Machine-learning estimates, not calculations

We ran ML-predicted HSE06 on Y on the Hf sublattice as a nearest neighbour of I occupying one O site in monoclinic HfO2 and found that its energy released by the reaction I_O(+1) + Y_Hf(-1) → I_O–Y_Hf(0) is 0.57 eV.

When the Mo interstitial [+6] in SnO2 in P42/mnm (rutile) is calculated with ML-predicted HSE06, the migration barrier is 1.33 eV.

We ran surrogate HSE06 on substitutional Se on the O site with an extra Be atom between lattice sites as its nearest neighbour in monoclinic Ga2O3 (remark: shallow levels aren't counted) and found that its E(+4/+2) − E_VBM is 0.94 eV.

We ran estimated HSE06 on S on O's site next to interstitial O in HfSiO4 in I41/amd and found that its energy lowering upon pairing, S_O(+4) + O_i(0) → S_O–O_i(+4) is 3.54 eV.

When the K interstitial as a nearest neighbour of a single Si atom replacing B in h-BN in P63/mmc is calculated with ML-estimated HSE06, the binding energy (positive if they attract) (between neutral defects) is 3.09 eV.

We ran ML-estimated HSE06 on a complex of barium substituting for aluminum and a vacancy on the aluminum site in wurtzite AlN and found that its neutral binding energy is 2.51 eV.

When Si substituting for As beside a Cd atom occupying a B site in zinc-blende BAs is calculated with estimated HSE06 (remark: shallow levels aren't counted), the energy of the +1/0 transition above the valence band top is 0.03 eV.

When an interstitial Be atom paired with an interstitial Be atom at nearest-neighbour distance in cubic Sc2O3 in Ia-3 is calculated with estimated HSE06 (remark: shallow levels aren't counted), the position of the +2/0 level above the VBM is 4.64 eV.

We ran ML-predicted HSE06 on one Cu atom in an interstitial position with a single S atom replacing C as its nearest neighbour in 4H-SiC in P63mc and found that its binding energy (positive if they attract) (S_C(+1) + Cu_i(-1) → S_C–Cu_i(0)) is 1.17 eV.

We ran surrogate HSE06 on an Al vacancy beside Na replacing an Al atom in corundum (Al2O3) and found that its association energy for Na_Al(0) + v_Al(0) → Na_Al–v_Al(0) is 2.16 eV.

We ran ML-estimated HSE06 on the nearest-neighbour pair of Na at an interstitial site and a single Co interstitial in quartz-type GeO2 (remark: shallow levels aren't counted) and found that its +3/+2 thermodynamic level (from VBM) is 1.64 eV.

We ran ML-DFT-HSE06 on interstitial vanadium adjacent to a substitutional La impurity at the Ca site in fluorite calcium fluoride and found that its Eb (La_Ca^{+} + vanadium_i^{-} -> (La_Ca-vanadium_i)^{0}, energy released on pairing) is 1.15 eV.

We ran ML-estimated r2SCAN on the interstitial Be atom, q = +2 in ZnSe in F-43m (zinc-blende) and found that its hopping barrier for long-range diffusion is 0.64 eV.

We ran estimated HSE06 on the nearest-neighbour pair of the Ca_Mg substitutional defect and the B-on-Mg substitution in rock-salt MgO (remark: shallow levels aren't counted) and found that its transition level below conduction band (+1/0) is 0.76 eV.

When B on In's site next to Mo on In's site in bixbyite In2O3 is calculated with estimated HSE06, the binding energy for E_F pinned at the host's own trapped hole's level is 0.1 eV.

When a nearest-neighbor pair of interstitial N and a K interstitial in diamond cubic Si is calculated with surrogate HSE06, the binding energy of the pair in charge state +2 is 0.27 eV.

We ran surrogate HSE06 on vacancy-assisted Br on O sites (with V_O) in charge state +1 in La2O3 (hexagonal) and found that its migration enthalpy is 2.82 eV.

When the nearest-neighbour pair of substitutional Ba on the In site and substitutional F on the P site in cubic InP in F-43m is calculated with ML-HSE06, the binding energy (positive if they attract) (Fermi level at mid-gap) is 1.79 eV.

When Nb occupying one Ga site paired with Fe at an interstitial site at nearest-neighbour distance in InGaZnO4 in P2/m (an ordered alloy) is calculated with estimated HSE06 (remark: shallow levels aren't counted), the thermodynamic charge transition level (+4/+3) from the valence band is 1.18 eV.

When W atom at an interstitial site carrying total charge +2 in diamond is calculated with surrogate HSE06, the energy barrier for diffusion (excluding formation) is 3.1 eV.

When the vanadium interstitial next to a substitutional scandium impurity at the yttrium site in cubic O3Y2 is calculated with ML-estimated HSE06 (remark: shallow levels aren't counted), the transition level ε(3+/2+) measured from the VBM is 2.37 eV.

When substitutional Al on the Zn site adjacent to Ga substituting for O in wurtzite ZnO in P63mc is calculated with ML-estimated HSE06, the complex binding energy with E_F at mid-gap is -0.28 eV.

When vacancy-mediated Se_F (V_F partner) carrying total charge 0 in orthorhombic YF3 is calculated with ML-estimated r2SCAN, the hopping barrier for long-range diffusion is 1.44 eV.

We ran ML-estimated HSE06 on the Te_O substitutional defect paired with substitutional Si on the Sn site at nearest-neighbour distance in litharge-type SnO (remark: shallow levels aren't counted) and found that its +1/0 charge-state transition energy above the VBM is 0.15 eV.